Machine-learning estimates, not calculations

Calculations on a complex of substitutional P on the O sublattice and Ta at a Hf site in Hf0.5Zr0.5O2 in hafnia's polar orthorhombic form, with Hf and Zr in alternate (001) planes with surrogate HSE06 yield a binding energy for P_O(+7) + Ta_Hf(+1) → P_O–Ta_Hf(+8) of -0.62 eV.
Calculations on a single Ti atom replacing Si paired with an interstitial K atom at nearest-neighbour distance in 4H-SiC with ML-estimated HSE06 (remark: shallow levels aren't counted) yield a transition level below conduction band (+1/0) of 0.69 eV.
Calculations on the Cd_Ga substitutional defect paired with substitutional Si on the As site at nearest-neighbour distance in zinc-blende GaAs in F-43m with ML-HSE06 yield a binding energy (attraction positive) for Cd_Ga(-1) + Si_As(-1) + h⁺ → Cd_Ga–Si_As(-1) of -0.04 eV.
Calculations on substitutional sodium on the hafnium sublattice beside aluminum at a hafnium site in polar orthorhombic HfO2 with ML-predicted HSE06 (remark: shallow levels aren't counted) yield a transition level below conduction band (-1/-2) of 4.74 eV.
With ML-predicted r2SCAN, we obtain for As interstitial with charge -1 in CaF2 (fluorite-type) a diffusion barrier of 0.62 eV.
With ML-predicted HSE06, we obtain for C on Al's site next to La on Al's site in θ-Al2O3 (remark: shallow levels aren't counted) a transition level above valence band (-3/-4) of 6.34 eV.
Calculations on a nickel atom at an interstitial site beside interstitial fluorine in Si-I with ML-HSE06 (remark: shallow levels aren't counted) yield a ε(+1/-1) − E_V of 0.73 eV.
Calculations on F on O's site next to interstitial Li in low quartz (SiO2) with estimated HSE06 (remark: shallow levels aren't counted) yield a ε(0/-2) above the valence band maximum of 7.66 eV.
With estimated r2SCAN, we obtain for Fe_i [+1] in SnO2 (rutile) a hopping barrier for long-range diffusion of 0.23 eV.
Calculations on vacancy-assisted C on Te sites (with V_Te) with charge 0 in CdTe (zinc-blende) with surrogate r2SCAN yield a migration enthalpy of 1.56 eV.
Calculations on substitutional rhenium on the gallium sublattice beside an iron atom occupying a gallium site in wurtzite GaN in P63mc with estimated HSE06 (remark: shallow levels aren't counted) yield a (+3/+2) level measured from the valence band maximum of 0.71 eV.
Calculations on a nearest-neighbor pair of a Ta_B substitution and a Sb atom occupying a B site in cubic BN with ML-estimated HSE06 (remark: shallow levels aren't counted) yield a +2/+1 charge-state transition energy above the VBM of 3.28 eV.
Calculations on the 1NN complex of C at a site normally held by O with interstitial Co in litharge-type SnO with ML-predicted HSE06 yield a binding energy (Fermi level at the conduction band's bottom) of 0.59 eV.
With ML-DFT-HSE06, we obtain for a substitutional Br impurity at the N site adjacent to vanadium in an interstitial position in AlN an association energy for Br_N[+2] + vanadium_i[+2] ⇌ (Br_N-vanadium_i)[+4] (positive means attraction) of -1.62 eV.
With estimated HSE06, we obtain for an extra, interstitial Ni atom beside Ta on the Zr site in monoclinic ZrO2 a binding energy at E_F = mid-gap of -0.12 eV.
Calculations on substitutional Sb on the Al site in the first coordination shell of the Ge-on-Al substitution in rhombohedral LaAlO3 with estimated HSE06 yield a fixed-charge binding energy (q = +1) of 0.11 eV.
With estimated HSE06, we obtain for Hf on Si's site next to Nb on Si's site in β-Si3N4 a binding energy with the Fermi level at the valence band's top of 0.21 eV.
Calculations on a complex of Na at a Ga site and a H_i interstitial in beta-Ga2O3 with ML-HSE06 yield a binding energy of the neutral pair of 4.17 eV.
With ML-HSE06, we obtain for the Nb_Ge-Sb_Ge pair in rutile GeO2 in P42/mnm a binding energy of the complex formed via Nb_Ge(+1) + Sb_Ge(+1) + 2 e⁻ → Nb_Ge–Sb_Ge(0) of -0.2 eV.
Calculations on W occupying one Ge site paired with Mn at an interstitial site at nearest-neighbour distance in Ge-I with ML-HSE06 (remark: shallow levels aren't counted) yield a transition level below conduction band (+1/0) of 0.14 eV.
Calculations on Mo_int^+2 in Y3Al5O12 in Ia-3d (garnet) with surrogate r2SCAN yield a hopping barrier for long-range diffusion of 1.23 eV.
Calculations on one C atom in place of a host La atom directly beside the C-on-La substitution in hexagonal La2O3 with surrogate HSE06 yield a binding energy evaluated at the conduction band's bottom of -1.85 eV.
Calculations on the 0 state of Ge(Mg) diffusing via V(Mg) in MgO (rock-salt) with surrogate r2SCAN yield a hopping barrier for long-range diffusion of 2.59 eV.
Calculations on substitutional K on the Si sublattice diffusing with a Si vacancy in C54 TiSi2 with estimated r2SCAN yield a migration barrier of 1.72 eV.